{"compound": "amorphous 89.5TeO2-7.7Bi2O3-2.8Sc2O3 (mol%)", "method": "ML-r2SCAN", "remark": "a learned potential made the glass", "ε(0)": 22.8}
{"compound": "amorphous Ba54Ti22Mo16Sn8 oxide", "method": "ML-r2SCAN", "remark": "a learned potential made the glass", "ε(0)": 14.0}